# Learned estimates of DFT results for materials that may not exist (not first-principles results)

At the ML-r2SCAN level, ScGaF6 in R-3 (calculated at 300 K) shows an isotopically pure lattice thermal conductivity of 5.3 W/(m K).
According to ML-r2SCAN, Tl5Pd2S5Br5 in R-3m (calculated at 300 K) has an isotopically pure lattice thermal conductivity of 0.36 W/(m K).
At the ML-r²SCAN+U level, BiNiSbS6 in P42nm (at 300 K) shows an isotopically pure lattice thermal conductivity of 4.2 W/(m K).
At the ML-r2SCAN level, M'-type TmTaO4 (calculated at 300 K) shows an isotopically pure lattice thermal conductivity of 6.2 W/(m K).
At the ML-r2SCAN level, ScPO3 in R3m shows a mean lattice thermal conductivity with one isotope of each element at 300 K by the Boltzmann equation in r2SCAN of 14.3 W/(m K).
According to ML-r2SCAN, Cs2NaBeZn8P7 in P1 (at 300 K) has an isotopically pure lattice thermal conductivity of 1.62 W/(m K).
At the ML-r2SCAN level, PtTiO4 in I4_1md (calculated at 300 K) shows an isotopically pure lattice thermal conductivity of 14.0 W/(m K).
At the ML-r²SCAN+rVV10 level, MgCd2HgO4 in I-4 (calculated at 300 K) shows an isotopically pure lattice thermal conductivity of 1.81 W/(m K).
According to ML-r2SCAN, LiAlW2Si3N8 in Cm (temperature: 300) has a mean lattice thermal conductivity with one isotope of each element at 300 K by the Boltzmann equation in r2SCAN of 107 W/(m K).
At the ML-r²SCAN+rVV10 level, Al3Ga3Te2Se13 in P1 (calculated at 300 K) shows an isotopically pure lattice thermal conductivity of 1.89 W/(m K).
At the ML-r²SCAN+U level, HfZr3Ti4O16 in P-1 (at 300 K) shows an isotopically pure lattice thermal conductivity of 3.9 W/(m K).
At the ML-r2SCAN level, MgTa2Mo5O20 in P2 (calculated at 300 K) shows an isotopically pure lattice thermal conductivity of 3.11 W/(m K).
At the ML-r2SCAN level, Zn3Al8O6N6 in Pmm2 (temperature: 300) shows a mean lattice thermal conductivity with one isotope of each element at 300 K by the Boltzmann equation in r2SCAN of 27.8 W/(m K).
At the ML-r²SCAN+U level, BaCaNi2P8O24 in C2 (at 300 K) shows an isotopically pure lattice thermal conductivity of 1.61 W/(m K).
At the ML-r²SCAN+U level, SrMn2O4 in P2_1/m (calculated at 300 K) shows an isotopically pure lattice thermal conductivity of 7.6 W/(m K).
At the ML-r²SCAN+rVV10 level, LiAlP2S6 in C2/c (calculated at 300 K) shows an isotopically pure lattice thermal conductivity of 3.7 W/(m K).
According to ML-r2SCAN, As7O10 in R32 has a mean lattice thermal conductivity with one isotope of each element at 300 K by the Boltzmann equation in r2SCAN of 0.69 W/(m K).
According to ML-r²SCAN+rVV10, ZnCd2Si3Ag6S12 in Pc (temperature: 300) has a mean lattice thermal conductivity with one isotope of each element at 300 K by the Boltzmann equation in r2SCAN of 0.40 W/(m K).
At the ML-r2SCAN level, CdAlPS in R3m shows a mean lattice thermal conductivity with one isotope of each element at 300 K by the Boltzmann equation in r2SCAN of 19.0 W/(m K).
According to ML-r²SCAN+U, Al3GaFe4Cu4O16 in Cmcm (calculated at 300 K) has an isotopically pure lattice thermal conductivity of 10.0 W/(m K).
According to ML-r2SCAN, CeAu2(SO4)4 in P1 (calculated at 300 K) has an isotopically pure lattice thermal conductivity of 1.25 W/(m K).
According to ML-r2SCAN, Ba3Fe2O6 in I4/mmm (calculated at 300 K) has an isotopically pure lattice thermal conductivity of 4.5 W/(m K).
According to ML-r2SCAN, Sr3MoN4 in C2/c (at 300 K) has an isotopically pure lattice thermal conductivity of 1.81 W/(m K).
At the ML-r2SCAN level, Ba3ZnTa2O9 in P-3m1 shows a mean lattice thermal conductivity with one isotope of each element at 300 K by the Boltzmann equation in r2SCAN of 4.6 W/(m K).